Estimates from a network trained on simulations for real and hypothetical materials (not first-principles results):

Q: What does ML-r²SCAN+rVV10 give for Zr-Ge-W-O glass (cation ratio Zr:Ge:W = 66:18:16) (remark: a learned potential made the glass)?
A: The density is 5.46 g/cm³.

Task: estimate the ML-r²SCAN+rVV10 result for indium-germanium-antimony glass (12 at.% In, 30 at.% Ge and 58 at.% Sb) (remark: a learned potential made the glass).
Answer: density 6.03 g/cm³

Q: What does ML-r²SCAN+rVV10 give for hafnium-tellurium-sulfur glass (32 at.% Hf, 47 at.% Te and 21 at.% S) (remark: a learned potential made the glass)?
A: The density is 7.33 g/cm³.

Q: What does ML-r²SCAN+rVV10 give for Ta-Si-Hf-O glass (cation ratio Ta:Si:Hf = 47:27:26) (remark: a learned potential made the glass)?
A: The density is 6.47 g/cm³.

Q: What does ML-r²SCAN+rVV10 give for germanium-arsenic-selenium glass (49 at.% Ge, 9 at.% As and 42 at.% Se) (remark: a learned potential made the glass)?
A: The density is 4.81 g/cm³.

Task: estimate the ML-r2SCAN result for amorphous Fe21Al32Hf35Zr12 (remark: a learned potential made the glass).
Answer: density 8.88 g/cm³

Task: estimate the ML-r²SCAN+rVV10 result for amorphous La43Ti33Hf24 oxide (remark: a learned potential made the glass).
Answer: density 6.31 g/cm³

Q: What does ML-r²SCAN+rVV10 give for amorphous Ti80Ba20 oxide (remark: a learned potential made the glass)?
A: The density is 4.31 g/cm³.